Neural-network predictions for known or invented materials (not calculations):

Within ML-r²SCAN+rVV10, hexagonal MoP(10-10) on rhombohedral NaHoS2(0001) (remark: this method failed a lab check) is found to have a work per unit area to separate the interface into two free surfaces of 0.40 J m-2.